| Formula | Space group | Case | Method | Remark | Result |
|---|---|---|---|---|---|
| Np$_{7}$Ni$_{2}$O$_{16}$ | I4$_{1}$/amd | - | ML-r²SCAN+U | - | modulus of rigidity (G) 69 GPa |
| Ti3VRh2 | P4/mmm | - | ML-r²SCAN+rVV10 | - | E$_{f}$ -0.62 eV atom⁻¹ |
| amorphous In56P31Ga9Zn4 oxide | - | - | ML-r²SCAN | a learned potential made the glass | static k value 11.3 |
| Al$_{3}$Zn$_{2}$Rh$_{4}$ (1 1 2) | I4/mmm | - | ML-r²SCAN | - | E$_{surf}$ 1.97 J/m² |
| MgCu$_{2}$SiTeS$_{3}$ | Cm | point defect $\mathrm{V_{Te}}$ | ML-DD-RSH-CAM | further charges may be stable | (0/-1) acceptor level above the valence band 2.04 eV |
| Pb$_{2}$BiRb$_{4}$Cl$_{5}$F$_{10}$ | P1 | - | ML-r²SCAN+rVV10 | - | CBM effective mass 1.32 mₑ |
| Zn3S2Se | P31c | - | ML-r²SCAN+rVV10 | - | effective mass of holes 0.90 mₑ |
| GaP(110) [F$\bar{4}$3m] on top of K$_{3}$As(0001) [P6$_{3}$/mmc] | - | - | ML-r²SCAN+rVV10 | this method failed a lab check | W$_{sep}$ 0.44 J/m² |
| Fm-3m TiC(100) on I-42d ZnSnSb2(110) | - | - | ML-r²SCAN+rVV10 with HSE06 band edges | this method failed a lab check | n-type Schottky barrier 0.18 eV |
| amorphous C$_{64}$H$_{36}$ (density 1.817 g/cm³) | - | - | ML-r²SCAN+rVV10 | a learned potential made the glass | E-modulus 123 GPa |
| Sn$_{5}$Zr$_{3}$Mg$_{10}$Hf$_{2}$N$_{20}$ | Pmn2$_{1}$ | - | ML-r²SCANh | - | static relative permittivity 14.5 |
| Ga$_{3}$Co$_{4}$Ge$_{3}$H$_{3}$Ir$_{2}$ | P$\bar{3}$m1 | - | ML-r²SCAN | - | incompressibility 165 GPa |
| Sm2SiGeO7 | Fd-3m | - | ML-r²SCAN | without LO-TO splitting | highest Γ-point phonon frequency 797 cm-1 |
| amorphous TiO$_{2}$–Al$_{2}$O$_{3}$–HfO$_{2}$ (56.6 mol% TiO$_{2}$, 25.8 mol% Al$_{2}$O$_{3}$, 17.6 mol% HfO$_{2}$) | - | - | ML-r²SCAN with HSE06's shift | a learned potential made the glass; this method failed a lab check | estimated optical band gap (Tauc) 4.22 eV |
| amorphous SiO2/HfO2 with an oxide layer of 50% Ga and 50% Bi | - | - | ML-r²SCAN | a learned potential made the glass; this method failed a lab check; the HfO2 is largely crystalline | threshold-voltage change (ΔV$_{TH}$) -0.378 V |
| Fm-3m NaBr(100) on P21/c LaTaO4(001) | - | - | ML-r²SCAN+rVV10 | this method failed a lab check | W$_{sep}$ 0.59 J/m² |
| SrNi(AsO4)(OH) | P212121 | - | ML-r²SCAN+U | without LO-TO splitting | highest Γ-point phonon frequency 3545 cm-1 |
| interface of In$_{0.4375}$Al$_{0.5625}$As$_{0.75}$Sb$_{0.25}$ with In$_{0.25}$Al$_{0.75}$As$_{0.1875}$Sb$_{0.8125}$, (001) orientation, at the in-plane lattice constant of GaAs | - | - | ML-HSE06 + spin-orbit coupling | this method failed a lab check | VBM of In$_{0.4375}$Al$_{0.5625}$As$_{0.75}$Sb$_{0.25}$ relative to In$_{0.25}$Al$_{0.75}$As$_{0.1875}$Sb$_{0.8125}$ -0.49 eV |
| a-SiO$_{2}$/a-HfO$_{2}$ heterostructure with a ternary oxide interlayer of 50 cation% Sm and 50 cation% P | - | - | ML-r²SCAN | a learned potential made the glass; this method failed a lab check; the HfO2 is largely crystalline | threshold-voltage change (ΔV$_{TH}$) -0.388 V |
| CdGaBiSe | P63mc | - | ML-r²SCAN | - | estimated E$_{gap}$ 0.00 eV |
| Mg2In2S5 | Pnma | - | ML-r²SCAN+rVV10 | without LO-TO splitting | highest Γ-point phonon frequency 404 cm-1 |
| amorphous Al$_{2}$O$_{3}$–SrO–Y$_{2}$O$_{3}$ (33.6 mol% Al$_{2}$O$_{3}$, 57.1 mol% SrO, 9.3 mol% Y$_{2}$O$_{3}$) | - | - | an ML model of a learned potential | - | density ρ 3.85 g cm⁻³ |
| Na2Er2B2TeO10 | P21/c | - | ML-r²SCAN | - | static relative permittivity 9.5 |
| TiGe$_{3}$O$_{8}$ | Immm | at a temperature of 300 K | ML-r²SCAN | - | lattice thermal conductivity κ$_{l}$ in the absence of isotopic disorder 22.5 W/m-K |
| TlC$_{3}$H$_{2}$Se | P$\bar{1}$ | - | ML-r²SCAN | - | CBM effective mass 0.62 mₑ |
| MoS$_{2}$(0001) [R3m]/CdTe(110) [F$\bar{4}$3m] | - | - | ML-r²SCAN+rVV10 with HSE06 band edges | - | VBM of MoS$_{2}$ relative to CdTe -0.16 eV |
| In$_{2}$CdLi$_{4}$GeTe$_{2}$S$_{6}$ | P2 | point defect $\mathrm{V_{In}}^{×}$, under indium-rich conditions | ML-r²SCAN | - | defect formation energy 3.74 eV |
| AgAl$_{24}$Sr$_{18}$B$_{24}$ | Pmmn | (B_Al + Al_B) defect complex, charge: 0 | ML-r²SCAN | - | formation energy of a pair of neighbouring anti-site defects 1.80 eV |
| NbRh on a H-terminated diamond(111) substrate | - | - | ML-r²SCAN | - | interface energy per unit area 1.11 J/m² |
| AlP(110) [F$\bar{4}$3m]/SrF$_{2}$(110) [Fm$\bar{3}$m] | - | - | ML-r²SCAN+rVV10 with HSE06 band edges | - | VBM of AlP relative to SrF$_{2}$ 5.66 eV |
| stannite-type silver zinc tin sulfide | - | point defect $\mathrm{Pd_{Sn}}$ | ML-HSE | further charges may be stable | (0/-1) acceptor level above the valence band 0.70 eV |
| Zn3WO | Cmcm | - | ML-r²SCAN+rVV10 | - | E$_{f}$ -0.49 eV atom⁻¹ |